Rough figures, taken from calculations and perturbed at random

We ran approximate HSE06 on Y on Al's site next to interstitial N in wurtzite AlN (space group P63mc) and found that its distance of the -1/-3 level below the conduction band is 0.42 eV.
When interstitial F beside a F_i interstitial in zinc-blende SiGe (space group F-43m) (an ordered alloy) is calculated with approximate HSE06 (remark: F_i–F_i(0) can rearrange into a lower defect; at or just beyond a band edge in HSE06), the energy of the 0/-2 transition below the conduction band bottom is -0.01 eV.
We ran approximate HSE06 on N on the Se site in bulk 2H-WSe2 and found that its distance of the 0/-1 level below the conduction band is 1.12 eV.
When interstitial F beside substitutional Sn on the In sublattice in InGaZnO4 (space group P2/m) (an ordered alloy) is calculated with approximate HSE06 (remark: Sn_In–F_i(+2) can rearrange into a lower defect; Sn_In–F_i(+1) is lower with its parts further apart; the host may rearrange around Sn_In–F_i(+1); Sn_In–F_i can rearrange into a lower defect), the E_C − ε(+2/+1) is 3.02 eV.
When substitutional nitrogen on the germanium sublattice in diamond-cubic Ge (space group Fd-3m) is calculated with approximate HSE06, the 0/-1 level below the conduction band minimum is 0.69 eV.
We ran approximate HSE06 on Cl on O's site next to Zn on Cu's site in cuprite Cu2O (remark: the host may rearrange around Cl_O–Zn_Cu(-1)) and found that its transition level below conduction band (0/-1) is 0.19 eV.